We used a machine-learned model to estimate what the named method would give for every value below; these are not calculations or measurements. Some random noise has been added.

Modelling the interface between Au(001) and Y2SiO5(-111) (X2 oxyorthosilicate structure) containing Cl at a coverage of 2/3 ML (remark: not checked against measurements) with ML-estimated r2SCAN, one finds that the impurity-modified work of separation is 0.6 J/m².
The relaxed separation work (lower of the values for leaving the impurity on the film or on the substrate) obtained with ML-estimated r2SCAN for Re(0001) on Ta-ended Ta2B(001) (CuAl2 structure) with H impurities at 1.1e15 cm⁻² between them (remark: not checked against measurements) is 3.6 J/m².
ML-estimated r2SCAN+rVV10 predicts the relaxed separation work for Pt(111) on fluorite-type CeO2(111) with 6.7 O atoms per square nanometre where the two meet (remark: this method failed a lab check: a work of adhesion's change between two substrates) to be 0.6 J/m².
We consider an interface holding Mg at a coverage of 1 ML between Nb(110) and scheelite-type LiYF4(101) (remark: this method failed a lab check: a work of adhesion's change between two substrates), for which the ML-estimated r2SCAN+rVV10 relaxed work of separation (impurity left on the energetically preferred surface) is 0.8 J/m2.
The ML-estimated r2SCAN result for the work of separation (relaxed separated slabs minus the joined interface, per unit area, with the impurity on its preferred side) of an overlayer of Rh(111) on rutile-type IrO2(101) with 0.13 ML of Al at the buried interface (remark: not checked against measurements) is about 2.23 J/m2.
For an interface holding an amount of B equivalent to 1/4 ML between Be(0001) and B-ended NbB2(0001) (aluminium diboride structure) (remark: this method has passed no lab check, and failed one on pairs that react), the work of adhesion (energy per area to part the interface into relaxed surfaces, leaving the impurity where the energy is lower) at the ML-estimated r2SCAN+rVV10 level of theory is 1.98 J/m².
As for Cd(0001) on V-ended SrVO3(001) (cubic perovskite structure) with 4.1 atoms of F per square nanometre trapped beneath the film (remark: this method has passed no lab check, and failed one on pairs that react), the relaxed film-substrate work of separation with ML-estimated r2SCAN+rVV10 comes out at 0.72 J/m2.
Property: relaxed separation work; system: an overlayer of Co(0001) on sinoite-type Si2N2O(110) with 7.9 atoms of F per square nanometre at the buried interface (remark: this method failed its lab check); ML-estimated r2SCAN+rVV10 value: 1.15 J/m2.
Our ML-estimated r2SCAN+rVV10 estimate of the interfacial work of separation for Cu3Au(111) in contact with fluorite-type CaF2(111) across an interface containing 1.2e15 S atoms per square centimetre (remark: this method failed a lab check: a work of adhesion's change between two substrates) is 0.5 J/m2.
Entry for the Zn(0001)/orthorhombic perovskite-type LaScO3(100) interface with Cl at 0.86 monolayer coverage (remark: not checked against measurements): ML-estimated r2SCAN relaxed work of separation (impurity left on the energetically preferred surface) = 0.37 J/m².
Within the ML-estimated r2SCAN approximation, the relaxed work of separation (cost per unit area of detaching the film, with the impurity on the more favourable face) for the NiAl(110)/W5Si3-type Mo5Si3(101) junction incorporating Mn at an areal density of 7.7 nm^-2 (remark: not checked against measurements) takes the value about 3.0 J/m².
ML-estimated r2SCAN+rVV10 | Co(0001) in contact with X1 oxyorthosilicate-type La2SiO5(100) across an interface containing 5.7e14 H atoms per square centimetre (remark: this method failed a lab check: a work of adhesion's change between two substrates) | work of separation (relaxed separated slabs minus the joined interface, per unit area, with the impurity on its preferred side) | 1.0 J/m2
The ML-estimated r2SCAN value of the work of adhesion (energy per area to part the interface into relaxed surfaces, leaving the impurity where the energy is lower) for Cu(111) bonded to MoO2(010) (tugarinovite structure) with O impurities at 1.4e15 cm⁻² in between (remark: not checked against measurements) is about 1.6 J/m2.
Entry for Cu(001) in contact with MgF2(110) (rutile structure) across an interface containing a sheet density of 5.1e14 H atoms per cm² (remark: this method failed a lab check: a work of adhesion's change between two substrates): ML-estimated r2SCAN+rVV10 interfacial work of separation = 0.5 J/m2.
